A fitted model's guesses for known or invented materials:

Within ML-r²SCAN, Ga₂SiY₂ (P4/mbm) is found to have a density of states at the Fermi level with spin-orbit coupling of 0.370 per eV per atom. CaHo3In2Ni2Sn4 (Pm) was studied in ML-r²SCAN, where its density of states at the Fermi level with spin-orbit coupling equals 0.330 per eV per atom. NiRhThW (F4̄3m) was studied in ML-r²SCAN, where its density of states at the Fermi level with spin-orbit coupling equals 0.644 per eV per atom. Within ML-r²SCAN, Ba₂GaPt₆Si (R3̄m) is found to have a density of states at the Fermi level with spin-orbit coupling of 0.402 per eV per atom. Sr2AgLa4Zn3 (P-4m2) was studied in ML-r²SCAN, where its density of states at the Fermi level with spin-orbit coupling equals 0.81 per eV per atom. Within ML-r²SCAN, AlAs₃La₂Pt₄ (P4̄m2) is found to have a density of states at the Fermi level with spin-orbit coupling of 0.402 per eV per atom. Within ML-r²SCAN, Fe₂Pd₉Pt (P4/mmm) is found to have a density of states at the Fermi level with spin-orbit coupling of 0.79 per eV per atom. Within ML-r²SCAN, FeGe₄Rh₂ (C2/m) is found to have a density of states at the Fermi level with spin-orbit coupling of 0.329 per eV per atom. Al₂CuFe₃ (Amm2) was studied in ML-r²SCAN, where its density of states at the Fermi level with spin-orbit coupling equals 0.436 per eV per atom. Au₇In₄La₃ (C2/m) was studied in ML-r²SCAN, where its density of states at the Fermi level with spin-orbit coupling equals 0.518 per eV per atom. Ta3Sb2S6 (I-4) was studied in ML-r²SCAN, where its density of states at the Fermi level with spin-orbit coupling equals 0.350 per eV per atom. Within ML-r²SCAN, AuLaZn₃ (P2₁/m) is found to have a density of states at the Fermi level with spin-orbit coupling of 0.499 per eV per atom. Within ML-r²SCAN, Y2Pt4Cu5 (Fmmm) is found to have a density of states at the Fermi level with spin-orbit coupling of 0.362 per eV per atom. Within ML-r²SCAN, ZnIn9Gd2 (P4/mmm) is found to have a density of states at the Fermi level with spin-orbit coupling of 0.457 per eV per atom. Ca₉La₃Ni₄ (Pnma) was studied in ML-r²SCAN, where its density of states at the Fermi level with spin-orbit coupling equals 0.70 per eV per atom. AsSb₃Sn₄ (P6₃/mmc) was studied in ML-r²SCAN, where its density of states at the Fermi level with spin-orbit coupling equals 0.391 per eV per atom.